Crystal & Space group & Theory & Bulk modulus [GPa] \\
\hline
Mn$_2$Rh$_3$Ga & Cmmm & ML-r²SCAN & 191 \\